Neither calculated nor measured, every value below is a machine-learned model's estimate of what the named method would find. Some random noise has been added.

Question: For wurtzite BeO with a single Hf interstitial sitting right next to an interstitial H atom, what is the neutral complex binding energy in estimated HSE06? Answer: about 2.2 eV.
Within estimated HSE06, the binding energy (drop in energy from two distant neutral defects to one neutral pair) for zircon, ZrSiO4 with Sb substituting for O sitting right next to one Pd atom in an interstitial position comes to 4.0 eV.
System: a pair of adjacent defects in 3C-SiC comprising S substituting for C and substitutional As on the C site; functional: estimated HSE06; complex binding energy (sum of the two neutral formation energies minus that of the neutral pair): 0.59 eV.
Using estimated HSE06, we find that the binding energy (neutral pair relative to its separate neutral parts, positive if bound) for Al2O3 (C2/m) containing one Mn atom in an interstitial position and an interstitial Cr atom as nearest neighbours is 2.79 eV.
With exchange and correlation described by estimated HSE06, the binding energy (drop in energy from two distant neutral defects to one neutral pair) for an interstitial Sc atom directly beside Re substituting for Si in 3C-SiC is 2.37 eV.
The table lists the estimated HSE06 neutral-state binding energy for a single Pt atom replacing Sn and the V_Sn defect side by side in SnO2 as 1.1 eV.
As for the F interstitial next to a single Nb atom replacing Si in 3C-SiC, the pair binding strength (energy by which the neutral pair lies below its separate neutral constituents) with estimated HSE06 comes out at about 2.8 eV.
For a system consisting of a complex of a single Pd interstitial and substitutional H on the O site at nearest-neighbour separation in fluorite CeO2, the estimated HSE06 defect-pair binding energy (all species neutral, positive for attraction) is about 2.6 eV.
